Machine-learning estimates, not calculations

I4/mcm CuAl2(101) on P-421m BaTe3(101) | ML-estimated r²SCAN+rVV10 (remark: this method failed a lab check: work of separation) | work per unit area to separate the interface into two free surfaces 1.1 J/m²
SrPd2(110) [Fd-3m] on an Y2O3(110) [Ia-3] substrate | ML-estimated r²SCAN+rVV10 (remark: this method failed a lab check: work of separation) | work per unit area to separate the interface into two free surfaces 1.39 J/m²